Estimates, from a fitted model

Columns: ML-estimated band gap [electronvolts]; ML-estimated Debye temperature θ_D [K]; ML-estimated melting point [kelvin]
NaBiSO: 1.46 230 1041
La3PbSe7N3O25: 3.95 252 910
ZnW0.3Mo0.7O4: 3.48 351 1363
Ca7Cd2In2P8: 1.62 333 1578
Fe4Cl3IO4: 2.12 253 1038
NaSb(GeO3)2: 3.88 354 1092
Cc Li2In2GeS5.92O0.08: 3.39 268 1137
GaP0.8Sb0.2: 1.79 389 1407
Sr1.5Ba0.5MgWO6: 3.55 445 2150
Rb9Bi13Te24: 0.51 154 955
Hg2Ge0.9Sn0.1Se4: 1.17 166 947
Sn0.3Si0.7S2: 2.96 239 1059
Al0.9In0.1N: 4.96 820 2378
Cs2AgBi0.18Sb0.82Br6: 2.14 139 803
Sr4ZrN4: 1.67 328 1700
CdAgAsO3: 2.66 238 989
Pr2Fe2O5: 1.63 385 1936
EuSiCu2Te4: 1.33 184 1092
Gd2SnTe0.3Se4.7: 0.95 214 1478
Mg0.92Zn0.08Ga2S4: 3.56 325 1317
Ca0.94CsTm0.06I3 (No. 62): 4.85 119 940
CdAl4Sb4Se: 1.63 257 1264
Sr12W7N22: 1.72 324 1711
RbNa2AsO4 (No. 121): 4.79 334 1262